Estimates, from a fitted model

Short answer: ML-estimated Debye characteristic temperature of CaAg1.86P2 is 250 kelvin.
Sample: PdAl0.83Bi0.17. Known ML-estimated Debye temperature θ_D: 265 K.